Pd2Fe8Sc5N5 in P4/mmm was studied in ML-r²SCAN, where its stiffness coefficient c44 equals 72 GPa.
Within ML-r2SCAN+rVV10, Pr4Cu3Bi8 in P-4m2 is found to have a stiffness coefficient c44 of 31 GPa.
Sr2V4Ga3Sb in P-4m2 was studied in ML-r²SCAN, where its stiffness coefficient c44 equals 46 GPa.
Zn3MoGa4 in P4/mmm was studied in ML-r²SCAN, where its stiffness coefficient c44 equals 58 GPa.